| Crystal | Space group | Method | Result |
|---|---|---|---|
| Cs4Na3YH10 | I-42d | ML-r2SCAN | effective mass of holes 2.7 m₀ |
| orthorhombic YTeCl | Pmmn, No. 59 | ML-r2SCAN+rVV10 | effective mass of holes 0.5 m₀ |
| cubic cesium protactinium sulfide CsPaS₃ | Pm-3m, No. 221 | ML-r2SCAN+rVV10 | effective mass of holes 0.6 m₀ |
| monoclinic gadolinium protactinium oxide GdPaO₄ | C2/c, No. 15 | ML-r2SCAN | effective mass of holes 1.9 m₀ |
| triclinic silver copper zirconium fluoride AgCuZr₂F₁₁ | P-1, No. 2 | ML-r2SCAN | effective mass of holes 22 m₀ |
| tetragonal hafnium tin oxide Hf₇SnO₁₆ | I-4m2, No. 119 | ML-r2SCAN | effective mass of holes 2.6 m₀ |
| GaTi4VO12 | Pmma | ML-r2SCAN+rVV10 | effective mass of holes 2.5 m₀ |
| C7H12ClFeN5O6 | P-1 | ML-r2SCAN+rVV10 | effective mass of holes 20 m₀ |
| Sn8H24Ge4MnN2S10 | I-4 | ML-r2SCAN+rVV10 | effective mass of holes 7 m₀ |
| orthorhombic Tl₃Re₃Ag₃W₂Cl₃₀ | Pmn2₁, No. 31 | ML-r2SCAN+rVV10 | effective mass of holes 6 m₀ |
| cubic rubidium calcium plutonium oxide Rb₂CaPuO₆ | Fm-3m, No. 225 | ML-r2SCAN | effective mass of holes 7 m₀ |
| triclinic lutetium indium iron oxide Lu₁₁In₂Fe₅O₂₇ | P-1, No. 2 | ML-r2SCAN | effective mass of holes 6 m₀ |
| monoclinic Th₂NbIN₄ | P2₁/m, No. 11 | an ML model of a calculation of effective masses (r2SCAN on HSE06's structure, without spin-orbit coupling) | mean hole effective mass mh* 1.1 m₀ |
| RbLuGeS3 | P21/m | ML-r2SCAN+rVV10 | effective mass of holes 1.0 m₀ |
| monoclinic CsEu(CO₃)₂ | C2/c, No. 15 | ML-r2SCAN | effective mass of holes 4 m₀ |
| triclinic Mn₂(SbO₄)(Sb₂O₇) | P-1, No. 2 | ML-r2SCAN+U | effective mass of holes 5 m₀ |
| Mg2Te2O7 | P1 | ML-r2SCAN | effective mass of holes 4 m₀ |
| rhombohedral FrSr₂IO₆ | R3, No. 146 | ML-r2SCAN+U | effective mass of holes 11 m₀ |
| tetragonal Th₃Br₈F₄ | P4₂cm, No. 101 | ML-r2SCAN+rVV10 | effective mass of holes 1.7 m₀ |
| tetragonal Tl₄CdNb₅O₁₅F | P4, No. 75 | ML-r2SCAN | effective mass of holes 1.5 m₀ |
| orthorhombic BaCa₂GeS₄ | Imma, No. 74 | ML-r2SCAN+rVV10 | effective mass of holes 1.2 m₀ |
| Co2TeO3 | C2/c | ML-r2SCAN+U | effective mass of holes 1.2 m₀ |
| cubic sodium radium hydride NaRaH₃ | Pm-3m, No. 221 | ML-r2SCAN | effective mass of holes 0.7 m₀ |
| monoclinic C₁₀H₁₀B₃N₃F₁₂S₂ | Pc, No. 7 | ML-r2SCAN+rVV10 | effective mass of holes 7 m₀ |